A fitted model's guesses for materials that may not exist:

Task: estimate the ML-r²SCAN+rVV10 result for amorphous La68Sr32 oxide (remark: a learned potential made the glass).
Answer: E 64 GPa

Task: estimate the ML-r²SCAN with HSE06's shift result for a-Si<sub>0.51</sub>B<sub>0.38</sub>Ti<sub>0.11</sub>O<sub>1.81</sub> (remark: a learned potential made the glass; this method failed a lab check).
Answer: estimated Tauc optical gap 5.1 eV

Q: What does ML-DFT (r2SCAN) give for YAl2Bi10Mo6 (space group P321)?
A: The intraband plasma frequency is 2.0 eV.

Q: What does ML-DFT (r2SCAN) give for Ti6Ir5Zn (space group C2/m)?
A: The estimated energy gap is 0.0 eV.